Estimates for ideal, clean interfaces

Formula & Method & Remark & Result \\
\hline
I4/m Ta4N5(100) on Pnma PdGe(101) & ML-r2SCAN+rVV10 & - & separation work 2.1 J m⁻² \\
I4$_1$/amd MoB(001)/P4$_1$2$_1$2 Ti$_5$Si$_4$(001) & ML-r2SCAN+rVV10 & - & separation work 3.96 J m⁻² \\
Pm$\bar{3}$n Nb$_3$Sn(100)/Fm$\bar{3}$m CaO(100) & ML-r2SCAN+rVV10 & this method failed a lab check: work of separation & separation work 1.35 J m⁻² \\
Fd$\bar{3}$m MgCu$_2$(111)/Fm$\bar{3}$m Pt(111) & ML-r2SCAN+rVV10 & - & separation work 4.41 J m⁻² \\
Fm$\bar{3}$m NaF(100)/P4$_2$/mnm ZnSb$_2$O$_6$(100) & ML-r2SCAN+rVV10 & - & separation work 0.35 J m⁻² \\
P6$_3$/mmc Ti$_2$GaC(0001)/Pm$\bar{3}$m SmRh(111) & ML-r2SCAN+rVV10 & - & separation work 3.75 J m⁻² \\
Pm$\bar{3}$m FeCo(110)/P6$_3$/mmc BaAgSb(11$\bar{2}$0) & ML-r2SCAN+rVV10 & this method failed a lab check: work of separation & separation work 1.87 J m⁻² \\
B-terminated Mo$_2$B(001) (CuAl2 structure) with a V(110) overlayer & ML-r2SCAN+rVV10 & this method has passed no lab check, and failed one on pairs that react & ideal work of separation (W$_{sep}$) 5.67 J m⁻² \\
P6/mmm YGa$_2$(11$\bar{2}$0)/Fd$\bar{3}$m Bi$_2$Ru$_2$O$_7$(111) & ML-r2SCAN+rVV10 & - & separation work 2.78 J m⁻² \\
R$\bar{3}$m RbLaO$_2$(10$\bar{1}$4)/R$\bar{3}$m TlSbTe$_2$(0001) & ML-r2SCAN+rVV10 & - & separation work 0.34 J m⁻² \\
Pm$\bar{3}$m LaSn$_3$(111)/Pnma PdSi(011) & ML-r2SCAN+rVV10 & - & separation work 1.82 J m⁻² \\
I4$_1$/amd ScPO$_4$(110)/Fm$\bar{3}$m KH(100) & ML-r2SCAN+rVV10 & - & separation work 0.3 J m⁻² \\
Fd$\bar{3}$m ZrMo$_2$(110)/Pm$\bar{3}$m VTc(110) & ML-r2SCAN+rVV10 & - & separation work 5.09 J m⁻² \\
C2/m TaSb$_2$(001)/Fm$\bar{3}$m LuS(100) & ML-r2SCAN+rVV10 & - & separation work 1.84 J m⁻² \\
Im$\bar{3}$m Cs(100)/I4/mmm Ba$_2$ZrO$_4$(001) & ML-r2SCAN+rVV10 & this method failed a lab check: work of separation & separation work 0.21 J m⁻² \\
Fddd Sc2S3(001) on Fm-3m CeO2(110) & ML-r2SCAN+rVV10 & - & separation work 1.08 J m⁻² \\